Surrogate-model predictions

## zinc-blende CdTe (F4̄3m), C-Mn pair (C_Cd–Mnᵢ)
ML-predicted DFT-HSE06 results
remark: shallow levels aren't counted
(1+/0) thermodynamic transition level above the valence band edge: 1.27 eV

## cubic Y2O3 (Ia-3), Mn on Y's site next to Si on Y's site
ML-estimated DFT-HSE06 results
remark: shallow levels aren't counted
(3+/2+) thermodynamic transition level above the valence band edge: 0.56 eV

## HfO2 (Pca21), C on O's site next to Se on O's site
surrogate DFT-HSE06 results
pairing energy (positive = bound) for E_F at the CBM: 0.07 eV

## hexagonal WSe₂ (P6₃/mmc), Ga diffusing interstitially, bulk 2H, singly positive
ML-estimated DFT-r2SCAN results
migration barrier: 1.46 eV

## hexagonal AlN (P6₃mc), Co diffusing interstitially, wurtzite, triply positive
ML-predicted DFT-r2SCAN results
migration barrier: 2.81 eV

## cubic InP (F4̄3m), P-Sc pair (P_In–Sc_In)
estimated DFT-HSE06 results
remark: shallow levels aren't counted
(2+/1+) thermodynamic transition level above the valence band edge: 0.94 eV

## alpha-Al₂O₃ (R3̄c), Cd-Co pair (Cd_Al–Coᵢ)
ML-DFT-HSE06 results
remark: shallow levels aren't counted
(3+/2+) thermodynamic transition level below the conduction band edge: 8.1 eV

## monoclinic Ga₂O₃, As-In pair (As_O–In_Ga)
ML-DFT-HSE06 results
remark: shallow levels aren't counted
(5+/3+) thermodynamic transition level above the valence band edge: 0.97 eV

## h-BN (P63/mmc), C on N's site next to interstitial Co
ML-DFT-HSE06 results
pairing energy (positive = bound) for C_N⁰ + Coᵢ²⁺ ⇌ (C_N-Coᵢ)²⁺: 1.29 eV

## Si (Fd-3m), Fe migration by the vacancy mechanism, diamond-cubic, on Si's site, paired with a vacancy of Si, charge +3
ML-predicted DFT-HSE06 results
migration barrier: 1.81 eV

## cubic MgO (Fm3̄m), V_Mg-mediated Nb_Mg diffusion, rock-salt, singly negative
ML-estimated DFT-HSE06 results
migration barrier: 3.16 eV

## Si2N2O (Cmc21), N on O's site next to Nb on Si's site
estimated DFT-HSE06 results
pairing energy (positive = bound) for N_O¹⁻ + Nb_Si¹⁻ ⇌ (N_O-Nb_Si)²⁻: -0.79 eV